1. β-Al0.5In0.25Ga1.25O3/β-Al1.5In0.25Ga0.25O3 interface, strained to β-AlIn0.25Ga0.75O3 (010): an ML model of a dielectric-dependent hybrid + SOC (remark: this method failed a lab check) CBM of the second layer relative to the first layer 0.76 eV
2. β-Al0.75In0.5Ga0.75O3/β-(AlxGa1−x)2O3 (x = 0.375) interface, strained to β-In0.25Ga1.75O3 (010): an ML model of a dielectric-dependent hybrid + SOC (remark: this method failed a lab check) CBM of the second layer relative to the first layer 0.69 eV